Estimates for ideal, clean interfaces

Fm-3m CoSi2(111) on Pbca ZnSb(001) | surrogate r²SCAN+rVV10 (remark: this method failed a lab check: work of separation) | W$_{sep}$: 1.48 J m⁻²
tetragonal CaWO$_4$(001) on top of rhombohedral Bi$_2$Te$_3$(0001) | surrogate r²SCAN+rVV10 | W$_{sep}$: 0.25 J m⁻²
Pm-3m TmAu(111) on F-43m ZnTe(111)B | surrogate r²SCAN+rVV10 (remark: this method failed a lab check: work of separation) | W$_{sep}$: 1.71 J m⁻²
Ca(001) bonded to TiAl-ended Ti$_3$AlC(111) | surrogate r²SCAN+rVV10 (remark: this method has passed no lab check, and failed one on pairs that react) | W$_{sep}$: 1.81 J m⁻²
Na(110) bonded to BaF$_2$(110) | surrogate r²SCAN+rVV10 (remark: this method failed a lab check: a work of adhesion's change between two substrates) | W$_{sep}$: 0.37 J m⁻²
Cmcm HfSi2(010) on Fd-3m ZnAl2O4(100) | surrogate r²SCAN+rVV10 (remark: this method failed a lab check: work of separation) | W$_{sep}$: 2.98 J m⁻²
La(111) bonded to B-ended W$_2$B(001) | surrogate r²SCAN+rVV10 (remark: this method has passed no lab check, and failed one on pairs that react) | W$_{sep}$: 3.06 J m⁻²
hexagonal Sc$_5$Ge$_3$(10-10) on top of tetragonal V$_3$B$_2$(201) | surrogate r²SCAN+rVV10 | W$_{sep}$: 3.92 J m⁻²
hexagonal NiSb(0001) on top of hexagonal Co(0001) | surrogate r²SCAN+rVV10 | W$_{sep}$: 3.43 J m⁻²
Fd-3m Ge(111) on F-43m CdS(111)A | surrogate r²SCAN+rVV10 | W$_{sep}$: 1.23 J m⁻²
tetragonal Hf$_2$Si(001) on top of orthorhombic Ca$_3$AsN(100) | surrogate r²SCAN+rVV10 (remark: this method failed a lab check: work of separation) | W$_{sep}$: 1.16 J m⁻²
I41md TaAs(001) on P4/mmm TiAl(001) | surrogate r²SCAN+rVV10 | W$_{sep}$: 3.53 J m⁻²
Pm-3m Ni3Si(100) on P63/mmc Hf(10-10) | surrogate r²SCAN+rVV10 | W$_{sep}$: 5.13 J m⁻²
cubic Pt(100) on top of orthorhombic Fe$_3$Al$_2$Si$_4$(021) | surrogate r²SCAN+rVV10 | W$_{sep}$: 4.98 J m⁻²
tetragonal Cr$_5$B$_3$(001) on top of hexagonal Zr$_5$Al$_3$C(10-10) | surrogate r²SCAN+rVV10 | W$_{sep}$: 4.65 J m⁻²
cubic CsBr(110) on top of cubic LiCl(100) | surrogate r²SCAN+rVV10 | W$_{sep}$: 0.27 J m⁻²